ML estimates for known or invented materials (not simulated directly).

ML-HSE06 with spin–orbit coupling predicts that InP/GaAs0.0625Sb0.9375 on InP(001) (remark: this method failed a lab check) has a conduction band offset ΔE_c (positive if lower in InP) of 0.51 eV.